{"compound": "rhombohedral AlSiS3", "space_group": "R-3, No. 148", "method": "ML-r²SCAN shifted to the HSE06 gap", "α_dir(589 nm) [per μm]": 0}
{"compound": "rhombohedral BaNb2O3(VO4)2", "space_group": "R-3m, No. 166", "method": "ML-r²SCAN shifted to the HSE06 gap", "α_dir(589 nm) [per μm]": 0}